Approximate values from a learned model for possibly hypothetical materials (not first-principles results):

compound	method	remark	static dielectric constant ε_0
amorphous Sb15Se54Zr31	ML-r2SCAN	a learned potential made the glass	24.8
amorphous Se47Ga28Ge25	ML-r2SCAN	a learned potential made the glass	15.9
amorphous B2O3-Al2O3-SiO2 (molar ratio 32.6:22.5:45)	ML-r2SCAN	a learned potential made the glass	4.48
amorphous Nb48N25C15H12 (density 2.093 g/cm³)	ML-r2SCAN	a learned potential made the glass	16.0
amorphous SiO2-K2O (molar ratio 90.7:9.3)	ML-r2SCAN	a learned potential made the glass	4.87
amorphous Zr0.56La0.38Ba0.06O0.7N0.7	ML-r2SCAN	a learned potential made the glass	26.8
amorphous Al–Ca–O–N (36.6 at.% Al, 8 at.% Ca, 40.4 at.% O and 15 at.% N)	ML-r2SCAN	a learned potential made the glass	9.9
amorphous Te33Ge27Se23As17	ML-r2SCAN	a learned potential made the glass	16.7
amorphous Si25Te62Se13	ML-r2SCAN	a learned potential made the glass	12.3
amorphous Zr63Al29Y8 oxide	ML-r2SCAN	a learned potential made the glass	19.2
amorphous Mo48Ag27Ge25 oxide	ML-r2SCAN	a learned potential made the glass	12.5
amorphous Sn51Si44La5 oxynitride with 12% N	ML-r2SCAN	a learned potential made the glass	11.7
amorphous La2O3-Ga2O3-In2O3-SnO2 (molar ratio 46.3:26.9:12:14.8)	ML-r2SCAN	a learned potential made the glass	19.2
amorphous In2O3-Ta2O5-Ga2O3 (molar ratio 76:19:5)	ML-r2SCAN	a learned potential made the glass	17.5
amorphous Si47Zr35Sr14B4 oxide	ML-r2SCAN	a learned potential made the glass	10.0
amorphous Ti41Nb41Al15Ta3 oxide	ML-r2SCAN	a learned potential made the glass	22.8
amorphous Si70Y21Mg9 oxide	ML-r2SCAN	a learned potential made the glass	6.93
amorphous Ge41Te36Se23	ML-r2SCAN	a learned potential made the glass	21.1
amorphous In34Te34Ge32	ML-r2SCAN	a learned potential made the glass	30.2
amorphous Ge11Pb64Se25	ML-r2SCAN	a learned potential made the glass	30.1
amorphous ZrO2-TiO2 (molar ratio 72:28)	ML-r2SCAN	a learned potential made the glass	25.3
amorphous Ta2O5-Al2O3-Nb2O5 (molar ratio 89:8:3)	ML-r2SCAN	a learned potential made the glass	17.5
amorphous ZnO-In2O3-Ga2O3-SiO2 (molar ratio 72.6:13.7:5.4:8.3)	ML-r2SCAN	a learned potential made the glass	12.8
amorphous Al68N23H9 at 2.175 g/cm³	ML-r2SCAN	a learned potential made the glass	12.3
amorphous Ta2O5-La2O3-GeO2 (molar ratio 50.5:33:16.5)	ML-r2SCAN	a learned potential made the glass	19.2
amorphous Si0.74Al0.21B0.05O0.77N0.74	ML-r2SCAN	a learned potential made the glass	6.87
amorphous Te24In14Se62	ML-r2SCAN	a learned potential made the glass	22.1
amorphous Te69In26Se5	ML-r2SCAN	a learned potential made the glass	28.3
amorphous Zr0.67B0.29Ba0.04O1.34N0.31	ML-r2SCAN	a learned potential made the glass	19.3
amorphous ZnO-In2O3-SnO2-SiO2 (molar ratio 75.9:7:11.8:5.3)	ML-r2SCAN	a learned potential made the glass	13.3
amorphous Si97Ni3 oxynitride with 49% N	ML-r2SCAN	a learned potential made the glass	6.26
amorphous CaO-WO3-GeO2-In2O3 (molar ratio 47.9:27.7:18.1:6.4)	ML-r2SCAN	a learned potential made the glass	12.0